O5 Rb3 Re1 (space group Pmma, #51) / ML-DFT-HSE06 / electronic contribution to the dielectric constant: 2.78
H1 Na1 O8 P2 Zn2 (space group P-1, #2) / ML-DFT-r2SCAN / electronic contribution to the dielectric constant: 2.47